Estimates, from a fitted model

Columns: ML-estimated second-order elastic constant C33 [GPa]; ML-estimated formation enthalpy per atom [eV/atom]; ML-estimated CTE [ppm/°C]
Fe0.98Mn0.02O2H2: 69, -1.2, 16.3
Ag2AlS2Se2Yb: 80, -1.1, 10.1
BIr3NdRh: 400, -0.57, 7.8
TiSi0.6Al1.4: 230, -0.50, 11.5
O4TaTm: 330, -3.6, 8.8
B10Ni29Si4Tb3: 320, -0.47, 10.7
Fe0.99Mg0.01TeO3: 120, -1.3, 12.2
O9Si4Zn: 220, -3.0, 2.6
CaCoH: 100, -0.28, 18.8
Ca2TaO4: 260, -3.3, 10.8
LuNi2Ge2C: 240, -0.46, 10.8
Hf0.6Zr0.4B1.97: 450, -1.1, 5.8
CsErO2: 170, -3.0, 12.8
AuLuMg2Sn: 110, -0.60, 15.1
CaLa2N6Ta2: 240, -1.5, 10.0
TiS1.84O0.16: 53, -1.5, 16.9
Au2CaHNaO5: 120, -1.3, 18.4
CdN3: 90, 0.53, 20.6
Mn2Ni2PrSi: 170, -0.49, 12.2
CaFI: 21, -3.0, 25.1
Tl0.95Sn0.05: 55, 0.02, 29.6
BrFMn: 52, -2.1, 18.3
AuF7Ni2: 110, -1.8, 15.7
Al5Au4CoGdSr2: 130, -0.61, 14.1
Tl0.85Pt0.15: 69, -0.07, 25.3
BrFNi: 37, -1.4, 18.0
CO3S: 28, -1.0, 31.9
AsH2NaO4: 69, -1.5, 22.4
Ge2Mn4NiY: 180, -0.42, 13.9
Al2Ir: 310, -0.8, 9.9
Al3.13Si0.87 (space group P63/mmc): 130, -0.03, 18.9
La1.61Sr0.39CuO4: 250, -2.8, 12.6